Surrogate-model predictions

At the ML-HSE06 level, Ta on Al's site next to interstitial N in wurtzite AlN shows an equilibrium binding energy at mid-gap of 2.47 eV.
According to ML-predicted HSE06, a complex of Al in place of one B atom and Sc on the B site in bulk hexagonal BN has a binding energy (positive if they attract) (Al_B(0) + Sc_B(0) → Al_B–Sc_B(0)) of 0.09 eV.